Machine-learning estimates, not calculations

La2O3 (P-3m1), Zr migration by the interstitial mechanism, hexagonal, charge +2 by ML-r2SCAN meta-GGA -> migration barrier 1.62 eV